Estimates, from a fitted model

Columns: ML-estimated microhardness [gigapascals]; ML-estimated shear modulus μ [gigapascals]; ML-estimated polycrystalline Young's modulus [GPa]
SiAl₂ (#140) = 4.2, 35.4, 91
SrNdCuAs₃ = 3.4, 35.6, 88
ZnCuSn = 3.6, 35.5, 95
PrFe₅.₄₆Si₆.₅₄ = 12, 112, 278
SiB4 = 26, 134, 318
Ta0.2V0.8C = 32, 209, 472
Tl₃Se₂ = 0.73, 10.1, 26.4
Zn0.77Fe0.23Li2GeSe4 (I-42m) = 2.5, 18.2, 47.1
Co5Fe4Cl2O12 = 6.2, 44.3, 118
Zr₂SnB = 5.5, 65, 163
Zr₀.₈₅Ta₀.₁₅N = 20, 162, 397
PtSb0.57P1.2825Ge0.0675 = 12, 91, 226
EuHfTaNbVC₅ = 20, 153, 363
DyCo₀.₅₁Ir₂.₄₉ = 7.5, 63, 176
AgGeAsS = 2.7, 21.2, 57
F₂GeLi₂ = 2.4, 27.3, 66